ML estimates for materials that may not exist (not simulated directly).

Compound, Symmetry, Theory, Modulus of elasticity in shear [GPa]
Au1 Co1 Mg1 V1, P63/mmc, ML-DFT-r2SCAN, 53